Estimated by a model fitted to DFT

Task: estimate the ML-estimated HSE result for a chlorine-for-oxygen substitution complexed with a sulfur-for-oxygen substitution in theta-aluminum oxide (space group C2/m).
Answer: binding energy for neutral defects (> 0 is attractive) 0.35 eV